A fitted model's guesses for materials that may not exist (not calculations):

According to ML-r2SCAN+U and HSE06, FeV2O6 (#15) has an electronic part of the relative permittivity (εel) of 4.36.

According to ML-r2SCAN+rVV10, melt-quenched amorphous Ta0.76Si0.17Al0.07O2.345 (remark: a learned potential made the glass) has a gravimetric density of 6.36 g/cc.